Estimates for ideal, clean interfaces

According to surrogate r2SCAN+rVV10, cubic Li2AgSb(110) covered by orthorhombic MoO3(100) has a work of separation of 1.19 J/m².

At the surrogate r2SCAN+rVV10 level, tetragonal SrWO4(101) covered by cubic Mo3Al2C(100) (remark: this method failed a lab check: work of separation) shows a work of separation of 0.95 J/m².

At the surrogate r2SCAN+rVV10 level, Fm-3m NbN(100) on R-3m SrCN2(01-12) (remark: this method failed a lab check: work of separation) shows a work of separation of 0.98 J/m².

At the surrogate r2SCAN+rVV10 level, tetragonal Ta2Ni(101) covered by hexagonal WC(10-10) shows a work of separation of 5.44 J/m².

According to surrogate r2SCAN+rVV10, R-3m PtCoO2(0001) on P-62m TaN(10-10) has a work of separation of 5.87 J/m².

According to surrogate r2SCAN+rVV10, Pm-3m MgPd(110) on I-42m Zr3GeO8(101) (remark: this method failed a lab check: work of separation) has a work of separation of 2.06 J/m².

At the surrogate r2SCAN+rVV10 level, cubic PbTe(110) covered by tetragonal SnO2(110) shows a work of separation of 0.98 J/m².

At the surrogate r2SCAN+rVV10 level, cubic Ir(100) covered by cubic AcH2(110) shows a work of separation of 2.55 J/m².